Machine-learning estimates for materials that may not exist (not first-principles results)

When the (311) surface of Cu₄PtO₅ (space group Cccm) is calculated with ML-DFT (r2SCAN), the ionization potential (IP) is 5.49 eV.
We ran ML-DFT (r2SCAN) on GaIr on amorphous ZrO2 (remark: a learned potential made the glass; this method failed a lab check) and found that its Φm,eff is 4.17 eV.